Estimates, from a fitted model

Columns: ML-estimated high-frequency relative permittivity; ML-estimated bulk modulus B [GPa]
In1.4Al0.6FeS4 | 6.6 54
Fe₀.₂₆In₁.₇₄O₃ | 4.31 190
Cu₂ZnSnS₁.₀₅Se₂.₉₅ | 8.5 64
Al₀.₄₁Ga₀.₅₉N (space group P6₃mc, #186) | 4.64 200
TlBr₂.₇₆Cl₀.₂₄ | 4.76 15
V₈Sr₉Na₆O₃₂ | 3.34 66
Cs0.79Rb0.21Cl | 2.57 18
HoOBr | 3.99 47
Sr2CeTa2N6 | 7.8 140
As0.1P0.9 | 10.5 27
Rh₀.₂₅Ir₁.₇₅O₃ | 9.3 260
Cu₃Sn₄SrO₁₂ | 4.56 200
RbGdHgTe3 | 7.6 23
CdF₁.₉₆Cl₀.₀₄ | 2.42 100
Ti3N4 | 13.0 250
Dy₂Si₃CdS₁₀ | 5.7 52